{"compound": "P4/nmm PrOCl(001) on Pnma YScO3(100), fit 3", "method": "ML-r2SCAN+rVV10 with HSE06 band edges", "remark": "4f levels left out", "barrier height for holes going from PrOCl to YScO3 [eV]": -0.37}
{"compound": "Ta5MoTe4", "space_group": "Cmmm", "method": "ML-r2SCAN+rVV10", "E_form [eV/atom]": -0.28}